At the ML-r²SCAN level, Tl2SrNpCl8 (space group Pmmm, no. 47) shows a cohesive energy of the solid of 3.71 eV atom⁻¹.
According to ML-r²SCAN+rVV10, Y4P2Se (space group R-3m, no. 166) has a cohesive energy of the solid of 5.55 eV atom⁻¹.
At the ML-r²SCAN level, HfTbMoPt (space group F-43m, no. 216) shows a cohesive energy of the solid of 6.04 eV atom⁻¹.
At the ML-r²SCAN+rVV10 level, Na4TlI5 (space group Immm, no. 71) shows a cohesive energy of the solid of 2.70 eV atom⁻¹.
At the ML-r²SCAN level, Ba3Sr3Ag2Ge (space group Amm2, no. 38) shows a cohesive energy of the solid of 2.57 eV atom⁻¹.
At the ML-r²SCAN level, CsZr10O4N8 (space group P2/m, no. 10) shows a cohesive energy of the solid of 6.89 eV atom⁻¹.
At the ML-r²SCAN+rVV10 level, BaAl2Cl8 (space group P2/c) shows a cohesive energy of the solid of 4.01 eV atom⁻¹.
At the ML-r²SCAN+rVV10 level, LaGa5Ag2 (space group Immm) shows a cohesive energy of the solid of 3.43 eV atom⁻¹.
According to ML-r²SCAN, PtCu5La6 (space group Immm) has a cohesive energy of the solid of 4.41 eV atom⁻¹.
According to ML-r²SCAN, BaRhOF4 (space group Pbcm, no. 57) has a cohesive energy of the solid of 4.58 eV atom⁻¹.
At the ML-r²SCAN level, BaGaZnSi2 (space group I-4m2) shows a cohesive energy of the solid of 3.43 eV atom⁻¹.
According to ML-r²SCAN+rVV10, Cs2Rh2ThSe6 (space group C2/m, no. 12) has a cohesive energy of the solid of 4.49 eV atom⁻¹.
According to ML-r²SCAN, MgZn2-type YRu2 has a cohesive energy of the solid of 5.93 eV atom⁻¹.
At the ML-r²SCAN+rVV10 level, Ag4SbCl (space group C2/m) shows a cohesive energy of the solid of 2.88 eV atom⁻¹.
At the ML-r²SCAN level, Mn2Cu2Sn2Sb8N5 (space group P-6m2) shows a cohesive energy of the solid of 3.44 eV atom⁻¹.
According to ML-r²SCAN, BeZn6FeIr4Rh4 (space group Amm2, no. 38) has a cohesive energy of the solid of 4.52 eV atom⁻¹.
According to ML-r²SCAN, Pd2Sn (space group P-62m, no. 189) has a cohesive energy of the solid of 4.31 eV atom⁻¹.
At the ML-r²SCAN level, NiRhB (space group C2/m, no. 12) shows a cohesive energy of the solid of 5.70 eV atom⁻¹.
According to ML-r²SCAN+rVV10, C16H15N3O2 (space group Cc, no. 9) has a cohesive energy of the solid of 5.06 eV atom⁻¹.
At the ML-r²SCAN level, V2N (space group Fd-3m, no. 227) shows a cohesive energy of the solid of 5.64 eV atom⁻¹.
At the ML-r²SCAN+rVV10 level, Sn2SiF8 (space group C2/m, no. 12) shows a cohesive energy of the solid of 4.63 eV atom⁻¹.
At the ML-r²SCAN level, Nb4Pb (space group Iba2, no. 45) shows a cohesive energy of the solid of 5.63 eV atom⁻¹.
At the ML-r²SCAN level, Ag2MgHfSe3S (space group P1, no. 1) shows a cohesive energy of the solid of 4.05 eV atom⁻¹.
At the ML-r²SCAN+rVV10 level, C16H12PbO5 (space group Pbcm, no. 57) shows a cohesive energy of the solid of 5.29 eV atom⁻¹.
According to ML-r²SCAN, TaCr47Te48 (space group P-62m, no. 189) has a cohesive energy of the solid of 3.27 eV atom⁻¹.
At the ML-r²SCAN level, LaGe4Pd15 (space group P4/mmm, no. 123) shows a cohesive energy of the solid of 4.52 eV atom⁻¹.
At the ML-r²SCAN+rVV10 level, KUVO6 (space group P21/c) shows a cohesive energy of the solid of 6.16 eV atom⁻¹.
According to ML-r²SCAN, Cd2Np2O7 (space group P21/m, no. 11) has a cohesive energy of the solid of 5.37 eV atom⁻¹.
At the ML-r²SCAN level, Ca4As2N (space group I4/mmm, no. 139) shows a cohesive energy of the solid of 3.92 eV atom⁻¹.
According to ML-r²SCAN, Pd2FeAl3 (space group R-3m, no. 166) has a cohesive energy of the solid of 4.57 eV atom⁻¹.
According to ML-r²SCAN, Mg6NiGa2 (space group P-62m, no. 189) has a cohesive energy of the solid of 2.40 eV atom⁻¹.
According to ML-r²SCAN+rVV10, SeI2 (space group I41/amd, no. 141) has a cohesive energy of the solid of 1.85 eV atom⁻¹.